Surrogate-model predictions for known or invented materials (not simulated directly)

Calculations on InxGa1−xAs (x = 0.6875)/MgS1−xSex (x = 0.9375), strained to GaP0.3125Sb0.6875 (001) with ML-HSE06 with spin–orbit coupling (remark: this method failed a lab check) yield a valence band lineup (In0.6875Ga0.3125As measured from MgS0.0625Se0.9375) of 1.83 eV.

Calculations on CdS1−xTex (x = 0.25)/InAs1−xPx (x = 0.125), strained to GaAs (001) with ML-HSE06 with spin–orbit coupling (remark: this method failed a lab check) yield a valence band lineup (CdS0.75Te0.25 measured from InAs0.875P0.125) of -0.71 eV.

Calculations on In0.125Ga0.875As0.3125Sb0.6875/In0.9375Al0.0625P on InP(001) with ML-HSE06 with spin–orbit coupling (remark: this method failed a lab check) yield a valence band lineup (In0.125Ga0.875As0.3125Sb0.6875 measured from In0.9375Al0.0625P) of 1.09 eV.

With ML-HSE06 with spin–orbit coupling, we obtain for InxGa1−xAs (x = 0.5625)/In0.6875Ga0.3125P0.875Sb0.125, strained to InP (110) (remark: this method failed a lab check) a valence band lineup (In0.5625Ga0.4375As measured from In0.6875Ga0.3125P0.875Sb0.125) of 0.14 eV.

Calculations on Al0.375Ga0.625As0.6875Sb0.3125/In0.25Al0.75As0.375Sb0.625, strained to InP (001) with ML-HSE06 with spin–orbit coupling (remark: this method failed a lab check) yield a valence band lineup (Al0.375Ga0.625As0.6875Sb0.3125 measured from In0.25Al0.75As0.375Sb0.625) of -0.14 eV.

With ML-HSE06 with spin–orbit coupling, we obtain for InxAl1−xAs (x = 0.3125)/In0.8125Al0.0625Ga0.125As, strained to InP (001) (remark: this method failed a lab check) a valence band lineup (In0.3125Al0.6875As measured from In0.8125Al0.0625Ga0.125As) of -0.34 eV.

Calculations on In0.0625Ga0.9375Sb/In0.0625Al0.9375Sb on In0.625Al0.375As(001) with ML-HSE06 with spin–orbit coupling (remark: this method failed a lab check) yield a valence band lineup (In0.0625Ga0.9375Sb measured from In0.0625Al0.9375Sb) of 0.43 eV.

Calculations on In0.1875Al0.125Ga0.6875As0.625P0.375/AlAs0.75P0.25 on Al0.1875Ga0.8125P(001) with ML-HSE06 with spin–orbit coupling (remark: this method failed a lab check) yield a valence band lineup (In0.1875Al0.125Ga0.6875As0.625P0.375 measured from AlAs0.75P0.25) of 0.53 eV.